Machine-learning estimates, not calculations

ML-predicted HSE06 run on A-lanthanum sesquioxide, defect pair of carbon in an interstitial position and substitutional tellurium on the oxygen site finished: E_bind for (Te_{O}–Cᵢ) (q = +4) formed from Te_{O} (q = 0) + Cᵢ (q = +4) (positive if bound) = 0.84 eV
surrogate r2SCAN run on In2O3 in Ia-3, Mo migration by the interstitial mechanism, bixbyite, charge +4 finished: migration barrier = 1.68 eV
ML-r2SCAN run on TiO₂ (titanium(IV) oxide) in I4₁/amd, interstitial fluorine (Fᵢ) diffusion, anatase, -1 charge state finished: migration barrier = 0.61 eV
ML-predicted HSE06 run on Si₂N₂O (disilicon dinitride oxide) in Cmc2₁, defect pair of iron in an interstitial position and substitutional sodium on the silicon site (remark: shallow levels aren't counted) finished: (1+/0) CTL above the VBM = 1.27 eV
ML-predicted HSE06 run on 4H-carborundum, defect pair of manganese in an interstitial position and substitutional fluorine on the carbon site (remark: shallow levels aren't counted) finished: (1+/0) CTL above the VBM = 2.01 eV
ML-predicted HSE06 run on theta-aluminum(III) oxide, defect pair of fluorine in an interstitial position and substitutional lithium on the aluminum site (remark: shallow levels aren't counted) finished: (1+/0) CTL above the VBM = 0.57 eV
surrogate HSE06 run on AlAs (aluminium arsenide), vacancy-mediated lanthanum diffusion on the aluminum sublattice, -3 charge state finished: migration barrier = 2.37 eV
estimated HSE06 run on 2H-moly disulfide, defect pair of sodium in an interstitial position and carbon in an interstitial position (remark: shallow levels aren't counted) finished: (2+/1+) CTL above the VBM = 0.29 eV